Machine-learning estimates, not calculations

When Co2MnSi(110) [Fm-3m]/V5Si3(110) [I4/mcm] is calculated with estimated r²SCAN+rVV10, the work of separation is 4.5 J/m2.
When MoC(11-20) [P-6m2]/Ni3Ge(111) [Pm-3m] is calculated with estimated r²SCAN+rVV10, the work of separation is 4 J/m2.
We ran estimated r²SCAN+rVV10 on Cs2O(10-14) [R-3m]/LaOF(001) [P4/nmm] and found that its work of separation is 1.1 J/m2.
We ran estimated r²SCAN+rVV10 on LaS(100) [Fm-3m]/Zr2Si(001) [I4/mcm] and found that its work of separation is 1.8 J/m2.
When P63/mmc Mg(10-11) on Pm-3m NbO(100) is calculated with estimated r²SCAN+rVV10, the work of separation is 2.1 J/m2.
We ran estimated r²SCAN+rVV10 on I4/mmm Sr3Ti2O7(001) on Pmc21 AlInN2(100) [wurtzite (11-20)] and found that its work of separation is 2.5 J/m2.
We ran estimated r²SCAN+rVV10 on Lu2O3(110) [Ia-3]/Dy2O3(110) [Ia-3] and found that its work of separation is 2.9 J/m2.
When Pm-3m Ti3AlC(110) on P42/ncm AuI(001) is calculated with estimated r²SCAN+rVV10 (remark: this method failed a lab check: work of separation), the work of separation is 1.8 J/m2.
We ran estimated r²SCAN+rVV10 on CaO(100) [Fm-3m]/LaNbO4(110) [C2/c] and found that its work of separation is 0.8 J/m2.
When Mo5Si3(100) [I4/mcm]/MgTa2O6(100) [P42/mnm] is calculated with estimated r²SCAN+rVV10 (remark: this method failed a lab check: work of separation), the work of separation is 1.3 J/m2.
We ran estimated r²SCAN+rVV10 on P63/mmc PdTe(10-10) on P63/mmc Lu(10-10) and found that its work of separation is 3.1 J/m2.
We ran estimated r²SCAN+rVV10 on LaRh(010) [Cmcm]/VTc(110) [Pm-3m] and found that its work of separation is 3 J/m2.
We ran estimated r²SCAN+rVV10 on TmOI(001) [P4/nmm]/NbRuSb(100) [F-43m] and found that its work of separation is 0.7 J/m2.
We ran estimated r²SCAN+rVV10 on Ti-terminated 312 MAX-structured Ti3AlC2(0001) with a NiAl(110) overlayer (remark: this method has passed no lab check, and failed one on pairs that react) and found that its work of separation is 4.1 J/m2.
When ZrPtGe(100) [Pnma]/Mo2GaC(0001) [P63/mmc] is calculated with estimated r²SCAN+rVV10, the work of separation is 4.2 J/m2.
When TiSi2(010) [Cmcm]/SrZn2As2(0001) [P-3m1] is calculated with estimated r²SCAN+rVV10 (remark: this method failed a lab check: work of separation), the work of separation is 2.1 J/m2.